Approximate values from a learned model (not first-principles results).

Crystal, Space group, System, Method, Remark, Result
PbO (lead monoxide), Fm-3m, (210) face, ML-r2SCAN, -, surface formation energy 0.2 J/m2
Ba3SiAs4, Pnma, "(410) surface, from the bulk band edges", ML-r2SCAN+rVV10, -, valence band maximum below the vacuum level 3.4 eV
ThCo3Si2, P6/mmm, -, ML-r2SCAN, -, room-temperature resistivity 13 μΩ·cm
CsErF4, Pnma, -, ML-r2SCAN, 4f levels left out, predicted energy gap 7.4 eV
non-crystalline (SiO2)0.495(MgO)0.301(Y2O3)0.075(SrO)0.129, -, -, an ML model of a learned potential, -, density 3.3 g/cm3
Co3FeTe8, R-3, (01-12) face, an ML model of the study of adsorption in HSE06+D4 (starting from r2SCAN's structures), -, HSE06-D4 E_ad of O 1.6 eV
Sn6Ge, P21, -, ML-r2SCAN, -, predicted energy gap 0.0 eV
FrAcS2, R-3m, -, ML-r2SCAN+rVV10, -, formation enthalpy -2.2 eV atom⁻¹